Estimated by a model fitted to DFT

We ran ML-estimated r2SCAN+rVV10 on a GaS(0001)/CdCN2(11-20) stack and found that its separation work is 0.36 J m⁻². When a TmTl(111)/NdTe(100) stack is calculated with ML-estimated r2SCAN+rVV10, the separation work is 1.24 J m⁻². When a K(110)/Nb2O5(100) (B-type pentoxide type) stack is calculated with ML-estimated r2SCAN+rVV10 (remark: this method failed a lab check: a work of adhesion's change between two substrates), the ideal work of separation (W_sep) is 1.15 J m⁻². When a Nb5Ge3(110)/Nb5Se4(110) stack is calculated with ML-estimated r2SCAN+rVV10, the separation work is 2.23 J m⁻². We ran ML-estimated r2SCAN+rVV10 on a Zr(10-11)/MgNb2O6(100) stack (remark: this method failed a lab check: work of separation) and found that its separation work is 2.2 J m⁻². We ran ML-estimated r2SCAN+rVV10 on a HgIn(01-12)/CaO(100) stack (remark: this method failed a lab check: work of separation) and found that its separation work is 0.61 J m⁻². We ran ML-estimated r2SCAN+rVV10 on a LaPb3(110)/Zr5Al3C(10-10) stack and found that its separation work is 1.94 J m⁻². We ran ML-estimated r2SCAN+rVV10 on a MgAg(100)/OsSi(100) stack (remark: this method failed a lab check: work of separation) and found that its separation work is 3.28 J m⁻². We ran ML-estimated r2SCAN+rVV10 on Pm-3m LaPd3(100) on Ccce AuSn4(110) and found that its separation work is 2.76 J m⁻². We ran ML-estimated r2SCAN+rVV10 on a TiAl(101)/RhSi(110) (FeSi type) stack (remark: this method has passed no lab check, and failed one on pairs that react) and found that its ideal work of separation (W_sep) is 3.26 J m⁻². When P-4m2 AlInAs2(112) [zincblende (110)] on Pbca PdSe2(001) is calculated with ML-estimated r2SCAN+rVV10, the separation work is 0.36 J m⁻². We ran ML-estimated r2SCAN+rVV10 on a MgH2(110)/rhombohedral GeTe(11-20) stack and found that its separation work is 0.39 J m⁻². We ran ML-estimated r2SCAN+rVV10 on a RbO(001)/CsICl2(12-32) stack and found that its separation work is 0.32 J m⁻². When Fm-3m TiC(100) on P4/nmm PrOI(001) is calculated with ML-estimated r2SCAN+rVV10 (remark: this method failed a lab check: work of separation), the separation work is 0.27 J m⁻². When a PbClF(001)/tetragonal PbTiO3(100) stack is calculated with ML-estimated r2SCAN+rVV10, the separation work is 0.79 J m⁻². We ran ML-estimated r2SCAN+rVV10 on a TiNb3O6(10-11)/Zn2V2O7(021) stack and found that its separation work is 1.71 J m⁻².